Surrogate-model predictions

compound & space group & system & theory & remark & result \\
\hline
SnO & P4/nmm & Sb migration by the interstitial mechanism, tetragonal, charge +1 & ML-DFT-r2SCAN & - & migration barrier 0.75 eV \\
θ-alumina & C2/m & Li$_{Al}$-Sc$_{Al}$ complex & surrogate DFT-HSE06 & shallow levels aren't counted & transition level above valence band (+1/0) 0.54 eV \\
alpha-gallium nitride & - & P$_{N}$-Ni$_{i}$ complex & ML-DFT-HSE06 & shallow levels aren't counted & transition level above valence band (+2/+1) 0.92 eV \\
hafnon (hafnium silicate) & - & Nb$_{Si}$-Te$_{O}$ complex & ML-estimated DFT-HSE06 & - & binding energy (positive if they attract) (Fermi level at the conduction band's bottom) 0.73 eV \\